Machine-learning estimates for known or invented materials:

compound, symmetry, system, theory, remark, result
"tantalum nitride (101̄0) (P6̄2m)/cubic calcium selenide (100) stack, fit 2", -, -, ML-r2SCAN+rVV10, this method failed a lab check, work of separation 1.56 J/m²
MgGeN2, I-42d, "Mg and Ge on each other's sites, charge: 0", ML-r2SCAN+rVV10, -, E_f (close antisite pair) 2.57 eV
amorphous Ge₃₂Sb₂₀Te₁₁S₃₇ (at.%), -, -, ML-DFT-HSE06, a learned potential made the glass, estimated bandgap energy with band tails omitted 1.65 eV
Ti3Mn10V3Sb14, Pmma, -, ML-DFT-r2SCAN, -, resistivity ρ at 300 K 83 μΩ·cm
MgC₄, "P2₁/c, #14", -, ML-DFT-HSE06, -, estimated E_gap 0.17 eV
TiF4, P2/c, -, ML-r2SCAN+rVV10, without LO-TO splitting, highest phonon wavenumber at q = 0 (without LO–TO splitting) 784 cm-1
SiOS, "R3m, #160", "Si-site vacancy, in the growth environment that most promotes this defect", ML-r2SCAN+rVV10 with HSE06 band edges, further charges may be stable, formation energy with the Fermi level at midgap 5.05 eV
KNaHfCl₆, "P3̄1c, #163", -, ML-r2SCAN+rVV10, -, me* 12.3 mₑ
silver niobate/LaAlₓLu₁₋ₓO₃ (x = 0.5) on a (001) SrTiO₃ substrate, -, -, an ML model of a dielectric-dependent hybrid + SOC, this method failed a lab check, band offset CBM(LaAl₀.₅Lu₀.₅O₃) − CBM(AgNbO₃) 3.74 eV
BL InSiS₃, -, -, ML-r2SCAN+rVV10, this method failed a lab check, work of separation 0.242 J/m²
MgₓZn₁₋ₓO (x = 0.125)/AlₓGa₁₋ₓN (x = 0.875) on a (0001) GaN substrate, -, -, ML-HSE06 + SOC, this method failed a lab check, band offset VBM(Mg₀.₁₂₅Zn₀.₈₇₅O) − VBM(Al₀.₈₇₅Ga₀.₁₂₅N) 0.50 eV
Ce₂O₂(CN₂), "P3̄m1, #164", -, ML-DFT-r2SCAN, -, B0 103 GPa
hexagonal holmium(101̄0)/tetragonal silver pertechnetate (001) stack, -, -, ML-r2SCAN+rVV10, this method failed a lab check, work of separation 5.87 J/m²
silicon disulfide, "Ibam, #72", Cl atom occupying a S lattice site, ML-DFT-HSE06, further charges may be stable, (+/0) charge transition level above the VBM 2.07 eV
Sr₂Al₂Se₅, "C2/c, #15", -, ML-DFT-r2SCAN, -, estimated E_gap 3.08 eV
Ge₅TeO₄(101) surface, "Cm, #8", -, an ML model of the study of adsorption in HSE06 (starting from r2SCAN+rVV10's structures), -, adsorption energy E_ads of CO calculated with the HSE06 hybrid functional -0.31 eV
Cu₄Au₃Zn, "Immm, #71", -, ML-DFT-r2SCAN, -, estimated E_gap 0.00 eV
Pd₂ThSe₂, "P3̄m1, #164", Se-on-Pd antisite, ML-DFT-HSE06, further charges may be stable, (+/0) charge transition level above the VBM 0.62 eV
cotunnite-type magnesium hydride, -, "interstitial Mg, in the growth environment that most promotes this defect", ML-r2SCAN with HSE06 band edges, further charges may be stable, formation energy with the Fermi level at midgap 2.20 eV
Ir₂ZrGa, "I4/mmm, #139", -, ML-DFT-r2SCAN, -, plasma frequency 5.37 eV
vanadium disilicide(110) surface, "I4/mcm, #140", -, ML-DFT-PBEsol, -, E_vac − EF 4.42 eV
SbSiSe₃(101̄4) surface, "R3̄, #148", -, ML-r2SCAN+rVV10, -, surface energy per unit area 0.29 J/m²
Mn₂FeB₂(211) surface, "P4/mbm, #127", -, ML-RPBE, -, ΔE_CH₃* (RPBE) 0.39 eV
"amorphous SiO₂–Y₂O₃–Al₂O₃ (71.8 mol% SiO₂, 26.3 mol% Y₂O₃, 1.9 mol% Al₂O₃)", -, -, ML-r2SCAN+rVV10, a learned potential made the glass, elastic modulus 89 GPa
Y₉Sc₄Bi₃S₂₄, "P3₁12, #151", -, ML-DFT-r2SCAN, -, me* 1.75 mₑ
CsLaSiO4, P212121, (100) surface, ML-DFT-r2SCAN, -, surface energy per unit area 0.62 J/m²
FeCoS₃(011̄2) surface, "R3̄c, #167", from the bulk band edges, ML-DFT-HSE06, -, ionization energy 6.20 eV
Na(110) on NbSi2(0001) (C40 structure), -, -, ML-r2SCAN+rVV10, this method failed a lab check, work of separation 1.13 J/m²
TaV₂, "I4/mmm, #139", -, ML-DFT-r2SCAN, -, resistivity ρ at 300 K 36.2 μΩ·cm
"amorphous HfO₂–ZrO₂–Ta₂O₅–Lu₂O₃ (71.8 mol% HfO₂, 17.7 mol% ZrO₂, 7.2 mol% Ta₂O₅, 3.3 mol% Lu₂O₃)", -, -, ML-r2SCAN+rVV10, a learned potential made the glass, elastic modulus 140 GPa
ordered Rb₀.₂₅K₀.₇₅O₂, "I4/mmm, #139", evaluated at temperature T = 300 K, ML-DFT-r2SCAN, -, isotopically pure κph 1.10 W/mK
"amorphous SiO₂–K₂O–Na₂O (63 mol% SiO₂, 19.2 mol% K₂O, 17.8 mol% Na₂O)", -, -, ML-DFT-r2SCAN, a learned potential made the glass, ε(0) 6.33